Estimated by a model fitted to DFT

{"formula": "hexagonal GaN", "case": "1NN complex of substitutional Ta on the Ga site with the Fe_i defect", "xc": "estimated HSE06", "pair binding energy (Ta_Ga(+2) + Fe_i(+2) → Ta_Ga–Fe_i(+4)) [eV]": -1.62}
{"formula": "HfZrO4", "sg": "Pc", "case": "nearest-neighbour pair of Sb at a site normally held by Zr and Al occupying one Zr site, an ordered alloy", "xc": "surrogate HSE06", "binding energy with pair and constituents neutral [eV]": 3.64}